Surrogate-model predictions

## rhombohedral LaAlO3, Ge at an Al site next to a V_O vacancy
ML-estimated HSE06 results
remark: shallow levels aren't counted
+3/+1 ionization level above the VBM: 3.04 eV

## cubic CaF2, Be_Ca-H_i pair
surrogate HSE06 results
remark: shallow levels aren't counted
energy of the +2/+1 transition above the valence band top: 0.65 eV

## HfO2 (Pca21), Li_Hf-Mg_Hf pair
ML-predicted HSE06 results
remark: shallow levels aren't counted
transition level above valence band (0/-1): 1.21 eV

## C-type Y2O3, first-neighbour pair formed by a single Y atom replacing O and one Co atom in an interstitial position
ML-predicted HSE06 results
remark: shallow levels aren't counted
transition level above valence band (+1/0): 3.82 eV